Crystal; Space group; Theory; Phonon-limited resistivity at 300 K [μΩ cm]
Er5Si6Ge4Ru5; Cmcm; ML-DFT (r2SCAN); 89
LuNbGe; P4/nmm; ML-DFT (PBEsol); 27.4
Fe2NiCu; P4mm; ML-DFT (r2SCAN); 5.2
ScPdPt6; P4/mmm; ML-DFT (r2SCAN); 18.1
Zr8Cu2As3CS2; Imma; ML-DFT (r2SCAN); 84
MgCdIn₂Au₈; Immm, #71; ML-DFT (r2SCAN); 10.8
CrAl; Pnma, #62; ML-DFT (r2SCAN); 44.3
LiIr₂As; Fm3̄m, #225; ML-DFT (r2SCAN); 22.0
NdCoIn₅; P4/mmm, #123; ML-DFT (r2SCAN); 14.0
Sc₆GeS₅; C2/m, #12; ML-DFT (r2SCAN); 25.1
CaTi₆Cr₃Ga₂Rh₄Au₄; Cmcm, #63; ML-DFT (r2SCAN); 60
Rh₆Si₅B₂; Ama2, #40; ML-PBEsol + spin-orbit coupling; 48
ZrSn₃; I4/mmm, #139; ML-DFT (r2SCAN); 25.0
HfIrBi; F4̄3m, #216; ML-DFT (r2SCAN); 34.5
Ba₃Rh; Immm, #71; ML-DFT (r2SCAN); 50
Pd3Ga; I4/mmm; ML-DFT (r2SCAN); 13.3
ThRh2B2C; I4/mmm; ML-DFT (PBEsol); 12.3
YPt₂Si; P6₃/mmc, #194; ML-DFT (r2SCAN); 18.6
ZrSc₂NbV₂Sb₃; R3̄m, #166; ML-DFT (r2SCAN); 78
ThN (thorium mononitride); Pm3̄m, #221; ML-DFT (PBEsol); 28.1
TbErMg2Zn2; P63/mmc; ML-DFT (r2SCAN); 43.5
Ni4Zn3Ge; C2/m; ML-DFT (PBEsol); 9.4
PrPdGa; Pnma, #62; ML-DFT (r2SCAN); 74
AlV₂N₃; P6₃/mcm, #193; ML-DFT (r2SCAN); 38.8
Fe₃Ag; Pm3̄m, #221; ML-PBEsol + spin-orbit coupling; 7.3
TmCoSi₂; Cmcm, #63; ML-DFT (r2SCAN); 21.9
MnCu₁₅Ni₅Ge₄; P3̄m1, #164; ML-DFT (PBEsol); 14.6
HoCd₃; Cmcm, #63; ML-DFT (r2SCAN); 18.1
HfMn₈Al₆Si₁₄; Ima2, #46; ML-DFT (r2SCAN); 99
Ba₄Zn₃SnRh₃Au; P4/nbm, #125; ML-DFT (r2SCAN); 68
LuIrGe; I4̄m2, #119; ML-DFT (r2SCAN); 56
CaTh₃N₄; Pm3̄m, #221; ML-DFT (r2SCAN); 19.1